Neural-network predictions for materials that may not exist.

Within ML-r²SCAN+rVV10 shifted to the HSE06 gap, In11H12N2O4S (P-1) is found to have an onset of direct absorption at 1 per μm of 1.80 eV.
Within ML-r²SCAN+rVV10 shifted to the HSE06 gap, Ni2PtK2 (Cmcm) is found to have an onset of direct absorption at 1 per μm of 1.06 eV.
RhCaRbF6 (Imma) was studied in ML-r²SCAN shifted to the HSE06 gap, where its onset of direct absorption at 1 per μm equals 3.72 eV.
sodium thioarsenate (Pnma) was studied in ML-r²SCAN+rVV10 shifted to the HSE06 gap, where its onset of direct absorption at 1 per μm equals 3.38 eV.
Tb2CaH8 (C2/m) was studied in ML-r²SCAN shifted to the HSE06 gap, where its onset of direct absorption at 1 per μm equals 2.97 eV.
BiK2IO6 (P21/c) was studied in ML-r²SCAN shifted to the HSE06 gap + SOC, where its onset of direct absorption at 1 per μm equals 3.02 eV.
Within ML-r²SCAN shifted to the HSE06 gap, NiTl2F4 (I4/mmm) is found to have an onset of direct absorption at 1 per μm of 4.56 eV.
Within ML-r²SCAN+rVV10 shifted to the HSE06 gap, CeRb2I6 (R3) is found to have an onset of direct absorption at 1 per μm of 2.01 eV.
Within ML-r²SCAN shifted to the HSE06 gap, silver hexafluoroantimonate (Fm-3m) is found to have an onset of direct absorption at 1 per μm of 3.93 eV.
BaFeIO6 (P312) was studied in ML-r²SCAN shifted to the HSE06 gap, where its onset of direct absorption at 1 per μm equals 3.46 eV.
Within ML-r²SCAN shifted to the HSE06 gap, Cd3LaAs3 (Pnma) is found to have an onset of direct absorption at 1 per μm of 1.12 eV.
ordered CdSnAs0.5P1.5 (C2) was studied in ML-r²SCAN+rVV10 shifted to the HSE06 gap, where its onset of direct absorption at 1 per μm equals 1.03 eV.
Within ML-r²SCAN shifted to the HSE06 gap, ClFe3Te4 (Cm) is found to have an onset of direct absorption at 1 per μm of 1.34 eV.
Ra4OCl6 (P63mc) was studied in ML-r²SCAN+rVV10 shifted to the HSE06 gap, where its onset of direct absorption at 1 per μm equals 5.67 eV.
Ag2Nb2As6O21 (P63/m) was studied in ML-r²SCAN shifted to the HSE06 gap, where its onset of direct absorption at 1 per μm equals 3.30 eV.
Within ML-r²SCAN shifted to the HSE06 gap, Ca7CsSi3O12F3 (P31c) is found to have an onset of direct absorption at 1 per μm of 7.04 eV.
InYSe3 (P21/m) was studied in ML-r²SCAN+rVV10 shifted to the HSE06 gap, where its onset of direct absorption at 1 per μm equals 2.39 eV.
yttrium niobate (Pbca) was studied in ML-r²SCAN shifted to the HSE06 gap, where its onset of direct absorption at 1 per μm equals 5.21 eV.
ordered K2Hf0.4Ti0.6O3 (P31m) was studied in ML-r²SCAN shifted to the HSE06 gap, where its onset of direct absorption at 1 per μm equals 5.31 eV.
Within ML-r²SCAN+rVV10 shifted to the HSE06 gap, potassium thioarsenate (Pnma) is found to have an onset of direct absorption at 1 per μm of 3.55 eV.
Within ML-r²SCAN shifted to the HSE06 gap, Rb3InSb2 (Ibam) is found to have an onset of direct absorption at 1 per μm of 1.31 eV.
Within ML-r²SCAN+rVV10 shifted to the HSE06 gap, C6H13BrO2 (P1) is found to have an onset of direct absorption at 1 per μm of 6.45 eV.
RuTi2O5 (Cc) was studied in ML-r²SCAN+U shifted to the HSE06 gap, where its onset of direct absorption at 1 per μm equals 1.84 eV.
ordered ReGa0.5Al0.5Si (Pmma) was studied in ML-r²SCAN shifted to the HSE06 gap + SOC, where its onset of direct absorption at 1 per μm equals 1.39 eV.